Output of a DFT surrogate (not simulated directly):

Within ML-r2SCAN, NiSi3P4 in I-42m, no. 121 is found to have a static dielectric constant ε_0 of 18.1.

Within ML-r2SCAN, Na3VCl6 in C2, no. 5 is found to have an estimated energy gap of 0.94 eV.